Estimates, from a fitted model

For each compound: ML-estimated electron affinity [eV]; ML-estimated highest phonon frequency [cm⁻¹]; ML-estimated bulk modulus [GPa]; ML-estimated band gap energy [eV]; ML-estimated volume per atom [Å³]
MgCu2GeSe4 4.37, 313, 64, 1.61, 23
Zn0.63Sn1.37N2 4.43, 677, 138, 1.44, 13.4
Hg3S1.96Se0.04I2 4.04, 350, 21.9, 2.22, 31
zinc titanium nitride 2.66, 770, 155, 2.49, 11.9
Sr2Si5N8 0.72, 1110, 160, 4.28, 12.1
Zn0.61Sn1.39N2 4.40, 676, 139, 1.44, 13.4
CH5N2SnF3 2.62, 3069, 14.9, 4.46, 10.8
SeF2 4.49, 594, 16.0, 3.63, 17.3